Learned estimates of DFT results for possibly hypothetical materials (not simulated directly).

We ran ML-r2SCAN+rVV10 with HSE06 band edges on a rhombohedral Al$_2$O$_3$ (01$\bar{1}$2)/hexagonal WS$_2$ (0001) stack and found that its valence band offset (Al$_2$O$_3$ relative to WS$_2$) is -2.62 eV.
We ran ML-r2SCAN+rVV10 with HSE06 band edges on a trigonal Ge$_2$As$_2$Te$_5$ (0001)/rhombohedral NaErS$_2$ (10$\bar{1}$4) stack (remark: 4f levels left out) and found that its valence band offset (Ge$_2$As$_2$Te$_5$ relative to NaErS$_2$) is 0.98 eV.
We ran ML-r2SCAN+rVV10 with HSE06 band edges on a tetragonal Si$_3$Ge (112) [diamond structure (110)]/cubic PbTiO$_3$ (110) stack and found that its valence band offset (Si$_3$Ge relative to PbTiO$_3$) is 2.43 eV.
We ran ML-r2SCAN+rVV10 with HSE06 band edges on a cubic Mg$_3$NF$_3$ (100)/trigonal SrMg$_2$Sb$_2$ (10$\bar{1}$1) stack, coincidence cell 2 and found that its valence band offset (Mg$_3$NF$_3$ relative to SrMg$_2$Sb$_2$) is -2.86 eV.
When a cubic AlSb (110)/cubic BaF$_2$ (111) stack, coincidence cell 3 is calculated with ML-r2SCAN+rVV10 with HSE06 band edges, the valence band offset (AlSb relative to BaF$_2$) is 5.83 eV.
When an orthorhombic MoO$_3$ (100)/cubic SrZrO$_3$ (100) stack, coincidence cell 4 is calculated with ML-r2SCAN+rVV10 with HSE06 band edges, the valence band offset (MoO$_3$ relative to SrZrO$_3$) is -2.04 eV.
When a rock-salt LiF (100)/tetragonal CuAlS$_2$ (101) stack, coincidence cell 2 is calculated with ML-r2SCAN+rVV10 with HSE06 band edges, the valence band offset (LiF relative to CuAlS$_2$) is -5.07 eV.
When an orthorhombic Ag$_2$SO$_4$ (001)/orthorhombic SrBi$_2$Ta$_2$O$_9$ (100) stack is calculated with ML-r2SCAN+rVV10 with HSE06 band edges, the valence band offset (Ag$_2$SO$_4$ relative to SrBi$_2$Ta$_2$O$_9$) is 1.00 eV.
When an orthorhombic BaTiO$_3$ (100)/orthorhombic Sr$_2$In$_2$O$_5$ (100) stack is calculated with ML-r2SCAN+rVV10 with HSE06 band edges, the valence band offset (BaTiO$_3$ relative to Sr$_2$In$_2$O$_5$) is -1.74 eV.
We ran ML-r2SCAN+rVV10 with HSE06 band edges on a monoclinic ZrSe$_3$ (001)/tetragonal BaTe$_3$ (100) stack and found that its valence band offset (ZrSe$_3$ relative to BaTe$_3$) is -0.05 eV.
We ran ML-r2SCAN+rVV10 with HSE06 band edges on a monoclinic Ag$_2$SiS$_3$ (001)/ferroelectric orthorhombic ZrO$_2$ (110) stack and found that its valence band offset (Ag$_2$SiS$_3$ relative to ZrO$_2$) is 1.70 eV.
When Pna21 MgSiN2(010) on R-3m Cs2O(0001) is calculated with ML-r2SCAN+rVV10 with HSE06 band edges, the valence band offset (MgSiN$_2$ relative to Cs$_2$O) is -3.37 eV.
When an orthorhombic ZnSb (001)/rhombohedral Sr$_2$NI (0001) stack is calculated with ML-r2SCAN+rVV10 with HSE06 band edges, the valence band offset (ZnSb relative to Sr$_2$NI) is 1.51 eV.
We ran ML-r2SCAN+rVV10 with HSE06 band edges on a tetragonal SnF$_4$ (001)/tetragonal Cu$_2$ZnSiTe$_4$ (001) stack and found that its valence band offset (SnF$_4$ relative to Cu$_2$ZnSiTe$_4$) is -5.34 eV.
We ran ML-r2SCAN+rVV10 with HSE06 band edges on a tetragonal InGaAs$_2$ (100) [zincblende (110)]/trigonal SnS$_2$ (0001) stack and found that its valence band offset (InGaAs$_2$ relative to SnS$_2$) is 2.04 eV.
When a cubic CoO (100)/orthorhombic ScAlN$_2$ (010) [wurtzite (10-10)] stack is calculated with ML-r2SCAN+rVV10 with HSE06 band edges, the valence band offset (CoO relative to ScAlN$_2$) is 0.28 eV.
When R-3m RbLuS2(10-14) on Fm-3m K2Te(110) is calculated with ML-r2SCAN+rVV10 with HSE06 band edges, the valence band offset (RbLuS$_2$ relative to K$_2$Te) is -0.40 eV.
We ran ML-r2SCAN+rVV10 with HSE06 band edges on R-3m CuGaO2(01-12) on Fm-3m AgBr(100) and found that its valence band offset (CuGaO$_2$ relative to AgBr) is 0.11 eV.
We ran ML-r2SCAN+rVV10 with HSE06 band edges on an orthorhombic KAuO$_2$ (011)/hexagonal GaS (0001) stack and found that its valence band offset (KAuO$_2$ relative to GaS) is 0.07 eV.
When Ima2 Sr2In2O5(100) on P3121 Te(10-10) is calculated with ML-r2SCAN+rVV10 with HSE06 band edges, the valence band offset (Sr$_2$In$_2$O$_5$ relative to Te) is -1.14 eV.
We ran ML-r2SCAN+rVV10 with HSE06 band edges on I4/mmm Rb2HgO2(001) on I-42d CuInSe2(110) and found that its valence band offset (Rb$_2$HgO$_2$ relative to CuInSe$_2$) is 0.37 eV.
When I-42m Cu2HgSiTe4(001) on Pnma SnSe(100) is calculated with ML-r2SCAN+rVV10 with HSE06 band edges, the valence band offset (Cu$_2$HgSiTe$_4$ relative to SnSe) is 0.21 eV.
We ran ML-r2SCAN+rVV10 with HSE06 band edges on a cubic InP (111)B/monoclinic As$_2$Se$_3$ (010) stack and found that its valence band offset (InP relative to As$_2$Se$_3$) is 0.65 eV.
When a cubic CaF$_2$ (110)/cubic SrTiO$_3$ (100) stack, coincidence cell 4 is calculated with ML-r2SCAN+rVV10 with HSE06 band edges, the valence band offset (CaF$_2$ relative to SrTiO$_3$) is -2.92 eV.
When Fd-3m C(100) on P-3m1 La2O2S(0001) is calculated with ML-r2SCAN+rVV10 with HSE06 band edges, the valence band offset (C relative to La$_2$O$_2$S) is 1.42 eV.
When a rhombohedral CdCN$_2$ (11$\bar{2}$0)/rhombohedral CuGaO$_2$ (11$\bar{2}$0) stack is calculated with ML-r2SCAN+rVV10 with HSE06 band edges, the valence band offset (CdCN$_2$ relative to CuGaO$_2$) is -0.69 eV.
When a cubic GaP (110)/cubic BaSnO$_3$ (110) stack, coincidence cell 3 is calculated with ML-r2SCAN+rVV10 with HSE06 band edges, the valence band offset (GaP relative to BaSnO$_3$) is 2.71 eV.
We ran ML-r2SCAN+rVV10 with HSE06 band edges on a cubic CdTe (110)/orthorhombic AlGaN$_2$ (100) [wurtzite (11-20)] stack and found that its valence band offset (CdTe relative to AlGaN$_2$) is 1.38 eV.
When a tetragonal LaCuOS (001)/chalcopyrite CaGeN$_2$ (001) stack is calculated with ML-r2SCAN+rVV10 with HSE06 band edges, the valence band offset (LaCuOS relative to CaGeN$_2$) is 0.69 eV.
We ran ML-r2SCAN+rVV10 with HSE06 band edges on a monoclinic Y$_2$MoO$_6$ (100)/rhombohedral KDyS$_2$ (10$\bar{1}$4) stack (remark: 4f levels left out) and found that its valence band offset (Y$_2$MoO$_6$ relative to KDyS$_2$) is -1.29 eV.
We ran ML-r2SCAN+rVV10 with HSE06 band edges on a monoclinic La$_2$Si$_2$O$_7$ (001)/monoclinic GdNbO$_4$ (010) stack (remark: 4f levels left out) and found that its valence band offset (La$_2$Si$_2$O$_7$ relative to GdNbO$_4$) is 0.23 eV.
When Pnma Ba3GeO(010) on F-43m ZnS(100) is calculated with ML-r2SCAN+rVV10 with HSE06 band edges, the valence band offset (Ba$_3$GeO relative to ZnS) is 2.39 eV.